Estimates, from a fitted model

# ML-estimated formation enthalpy [eV/atom]; ML-estimated melting temperature T_m [kelvins]; ML-estimated Debye θ [K]; ML-estimated highest optical phonon frequency [cm⁻¹]
ZrBr4, -1.58, 590, 127, 290
NaSb0.06Ta0.94O3, -2.81, 1900, 508, 910
Eu2O7Pb2, -2.19, 1800, 351, 640
HoRh5, -0.29, 2100, 341, 260
MnH4NO4, -0.87, 550, 326, 3600
Ba3H4P2O10, -2.53, 1100, 317, 2600
Sc5In3, -0.53, 1700, 287, 250
LiCo3, 0.00, 1300, 401, 370
Zr2Pr2S7, -2.11, 1800, 309, 380
Zn2O(TeO4), -1.53, 1500, 416, 810
LaCd3 (P63/mmc), -0.34, 1100, 193, 140
Nb0.1Ta0.9, -0.04, 3100, 252, 190
Ho2V4SSe4O20, -2.06, 1200, 380, 1000
KCd2, -0.12, 610, 148, 140
LaMn5, -0.08, 1300, 292, 260
LiCuAsO4, -1.57, 1100, 445, 920
Ba2MnCoSe4, -1.46, 1500, 209, 260
HfBi, -0.44, 1700, 199, 170
VIrNbS7, -0.79, 1200, 273, 470
triclinic CaP4 (P-1), -0.60, 1200, 362, 500
Zr0.94Ni0.06O2, -3.66, 2500, 576, 750
Cu3SmS4, -0.93, 1200, 275, 330
phosphorus trifluoride, -2.43, 180, 160, 910
K10Co3Cl16, -1.88, 770, 212, 280
Rb4HgBr6, -1.64, 730, 112, 160
CsCuSe2, -0.69, 870, 142, 250
AlF5, -2.60, 380, 389, 790
HfAl0.85Zn2.15 (Pm-3m), -0.40, 1500, 358, 280
Rb2Sn2PF13, -2.78, 600, 192, 770
Er4Si7, -0.62, 1700, 372, 390
Li3Zr4H6S2N7, -1.11, 1200, 427, 2500
Pt2S7Tl2, -0.32, 1000, 185, 390